{"formula": "Cu7Ge4LiS12", "sg": "P3m1", "xc": "ML-r2SCAN", "plasma energy ħω_p [eV]": 0.92}
{"formula": "InKSe3Sr", "sg": "Cc", "case": "temperature: 300", "xc": "ML-r2SCAN+rVV10", "isotopically pure average lattice thermal conductivity at 300 K (r2SCAN, BTE) [W/m-K]": 0.63}
{"formula": "Ce8O8SSe7V4", "sg": "P-1", "xc": "ML-r2SCAN", "remark": "without LO-TO splitting", "highest optical phonon frequency at Γ [cm⁻¹]": 516}
{"formula": "Ag4La6O2Rh5Sr4", "sg": "P4/m", "xc": "ML-r2SCAN", "modulus of rigidity (G) [GPa]": 22.3}
{"formula": "CuO6TbTe", "sg": "P-31c", "xc": "ML-r2SCAN+U and HSE06", "high-frequency relative permittivity": 4.66}
{"formula": "gamma′-AlCu3(021) surface", "xc": "ML-r2SCAN", "E_vac − E_F [eV]": 4.70}
{"formula": "amorphous N64Zr36 oxide", "xc": "ML-r2SCAN+rVV10", "remark": "a learned potential made the glass", "mass density (ρ) [g/cm³]": 4.07}
{"formula": "Au3La3Pt2Zn3(001) surface", "sg": "Pmmn", "xc": "ML-r2SCAN", "E_vac − E_F [eV]": 3.47}
{"formula": "Fe9Sc2Zr", "sg": "R-3m", "xc": "ML-r2SCAN", "plasma energy ħω_p [eV]": 3.17}
{"formula": "amorphous Sb58Te20S22 (at.%)", "xc": "ML-r2SCAN+rVV10", "remark": "a learned potential made the glass", "Young modulus [GPa]": 24.5}
{"formula": "Ir3RuY4(111) surface", "sg": "I4/mmm", "xc": "ML-r2SCAN", "surface energy [J m⁻²]": 1.78}
{"formula": "ScGa2 contact on α-Ga2O3(0001)", "xc": "ML-r2SCAN with HSE06 band edges", "remark": "this method failed a lab check", "E_c − E_F at the interface [eV]": 0.07}
{"formula": "KNdS2", "sg": "R-3m", "xc": "ML-r2SCAN and r2SCAN+rVV10", "static ε_r": 11.8}
{"formula": "PrOBr(001) [P4/nmm]/Bi4Si3O12(110) [I-43d] heterostructure", "xc": "ML-r2SCAN+rVV10 with HSE06 band edges", "remark": "4f levels left out", "valence band lineup (PrOBr measured from Bi4Si3O12) [eV]": -0.17}
{"formula": "MgN9Sr2W4", "sg": "P1", "xc": "ML-HSE06", "predicted band gap [eV]": 0.85}
{"formula": "HgNiO3", "sg": "R-3", "case": "vacancy on the O sublattice (V(O))", "xc": "ML-DD-RSH-CAM", "remark": "further charges may be stable", "(0/1+) defect level above the top of the valence band [eV]": 1.19}